Estimated by a model fitted to DFT

ML-estimated r2SCAN predicts that Ge migration by the interstitial mechanism in GaSb (F-43m) (zinc-blende, charge 0) has a migration barrier of 0.68 eV.

estimated HSE06 predicts that interstitial Cu diffusion in ZrO2 (P21/c) (monoclinic, charge 0) has a diffusion barrier of 1.85 eV.

ML-r2SCAN gives silicon hopping via vacancies in ZnTe (F-43m) (zinc-blende, on Te's site, paired with a vacancy of Te, charge +2) a migration barrier of 1.36 eV.

estimated r2SCAN gives Bi_Si–V_Si pair in TiSi2 (C54) an energy barrier for diffusion (excluding formation) of 1.38 eV.

ML-predicted r2SCAN predicts that W_Sc bound to a nearest-neighbour Sc vacancy with charge 0 in Sc2O3 (bixbyite) has a migration energy of 3.28 eV.

estimated r2SCAN gives interstitial Pd atoms carrying total charge +2 in Y3Al5O12 (Ia-3d) (garnet) a migration barrier of 0.9 eV.

ML-predicted r2SCAN predicts that N_int(+3) in LaAlO3 (rhombohedral) has a migration barrier of 1.04 eV.

ML-estimated HSE06 gives mobile interstitial S in the 0 charge state in Al2O3 (corundum) an energy barrier for diffusion (excluding formation) of 1.49 eV.

estimated r2SCAN gives the interstitial Fe atom [0] in litharge-type SnO an activation energy for migration of 0.65 eV.

ML-r2SCAN predicts that interstitially diffusing Sn in the +4 charge state in Si2N2O (orthorhombic) has a migration barrier of 1.48 eV.

ML-estimated r2SCAN predicts that Re migration by the interstitial mechanism in SiC (F-43m) (3C, charge 0) has an activation energy for migration of 1.83 eV.

ML-estimated HSE06 predicts that Hf on Si moving with a neighbouring V_Si, q = -2 in silicon has an activation energy for migration of 2.26 eV.

surrogate HSE06 gives N_O + V_O complex in the -1 charge state in wurtzite ZnO a hopping barrier for long-range diffusion of 2.84 eV.

ML-predicted HSE06 predicts that the -3 state of diffusing N interstitials in HfO2 (Pca21) (polar orthorhombic) has a migration barrier of 1.31 eV.

estimated HSE06 predicts that the 0 state of S in interstitial configuration in HfSiO4 (zircon-type) has a rate-limiting migration barrier of 0.58 eV.

ML-predicted r2SCAN predicts that P substituting Ru and migrating via a Ru vacancy in hcp Ru has a kinetic barrier to long-range diffusion of 1.76 eV.

ML-r2SCAN gives diffusing Nb interstitials carrying total charge +1 in Y2O3 (bixbyite) a migration barrier of 2.02 eV.

ML-predicted r2SCAN predicts that vacancy-mediated Br_C (V_C partner) [-1] in diamond has a long-range migration barrier of 8.52 eV.

ML-r2SCAN meta-GGA gives vanadium diffusing interstitially in zinc-blende gallium monophosphide (neutral charge state) a migration barrier of 1.11 eV.

ML-predicted r2SCAN predicts that interstitial K carrying total charge +1 in CaF2 (fluorite-type) has an energy barrier for diffusion (excluding formation) of 2.04 eV.

estimated r2SCAN gives B migration by the interstitial mechanism in SiO2 (P3221) (α-quartz, charge 0) a migration barrier of 2.01 eV.

ML-r2SCAN predicts that interstitial Br atoms carrying total charge +3 in La2O3 (hexagonal) has a migration barrier of 1.53 eV.

ML-HSE06 predicts that the -1 state of the interstitial P atom in germanium has a migration barrier of 0.69 eV.

ML-estimated HSE06 gives interstitial Fe atoms in the +1 charge state in Ga2O3 (C2/m) (β-phase) a migration barrier of 0.16 eV.

surrogate HSE06 predicts that migration of interstitial Sn in ZnS (F-43m) (zinc-blende, charge +4) has a migration barrier of 1.94 eV.

ML-HSE06 gives Mn migration by the interstitial mechanism in SnO2 (P42/mnm) (rutile, charge +4) a long-range migration barrier of 1.17 eV.

estimated r2SCAN gives Se on interstitial sites in charge state +1 in zinc-blende AlAs a migration barrier of 1.33 eV.

ML-r2SCAN gives the +5 state of the Ta interstitial in TiO2 (I41/amd) (anatase) a migration barrier of 2.26 eV.